Learned estimates of DFT results for possibly hypothetical materials.

Task: estimate the ML-DFT (r2SCAN) result for Ge10Si26S64 glass (at.%) (remark: a learned potential made the glass).
Answer: low-frequency dielectric constant 5.56

Q: What does ML-r2SCAN+rVV10 give for MgV2O6 (001) (C2/m) on K2PdCl4 (111) (P4/mmm) (remark: this method failed a lab check)?
A: The separation work is 0.38 J m-2.

Task: estimate the ML-r2SCAN+U+rVV10 result for SrFe2I8 (space group C2/m).
Answer: formation enthalpy -0.68 eV/atom

Task: estimate the ML-DFT (r2SCAN) result for a (01-12) slab of ordered YGa0.5In1.5 (space group R-3m).
Answer: surface formation energy 0.96 J m-2

Task: estimate the ML-HSE06 + SOC result for the SiGe (9.375% Ge)/ZnSeTe (18.75% Te) heterojunction, coherently strained to (001)-oriented MgS (remark: this method failed a lab check).
Answer: hole barrier from Si0.90625Ge0.09375 into ZnSe0.8125Te0.1875 0.50 eV

Task: estimate the ML-hybrid DFT (HSE06) result for Cs2KLuSb2 (space group Ibam).
Answer: optical dielectric constant 5.42

Q: What does ML-r2SCAN+rVV10 give for Ge13H15NO4Zn (space group P-1)?
A: The predicted band gap E_g is 1.90 eV.

Task: estimate the ML-r2SCAN+rVV10 result for amorphous Al40Hf25Sc19Ta16 oxide (remark: a learned potential made the glass).
Answer: E_form -3.43 eV/atom

Task: estimate the ML-DFT (r2SCAN) result for MoNi3Pt4 (space group I4/mmm).
Answer: bulk resistivity at room temperature 29.5 uOhm cm

Task: estimate the ML-DFT (r2SCAN) result for a (2-21) slab of Sc6Ti6Al4Ge4O35 (space group P-1).
Answer: valence band maximum below the vacuum level 7.11 eV

Task: estimate the ML-DFT (r2SCAN) result for a film of PtSn2 on InAs (110).
Answer: areal energy density of the interface 0.69 J m-2

Q: What does ML-DFT (r2SCAN) give for a neutral vacancy on the O sublattice (V_O) in ScAlO3 (space group R3c) (O-rich limit)?
A: The formation energy is 7.09 eV.